At the ML-r2SCAN+rVV10 level, SiAlCaOxNy glass (Si:Al:Ca = 76:18:6, O:N = 55:45) (remark: a learned potential made the glass) shows a Young's modulus of 151 GPa.
At the ML-r2SCAN+rVV10 level, amorphous Al56Hf26Y18 oxide (remark: a learned potential made the glass) shows a Young's modulus of 141 GPa.